Calculated results with some random noise added

approximate HSE06 gives the nearest-neighbour configuration of Ta on the Zr sublattice and the Y_Zr substitutional defect in monoclinic ZrO2 a binding energy (positive if they attract) (Fermi level at mid-gap) of 0.38 eV.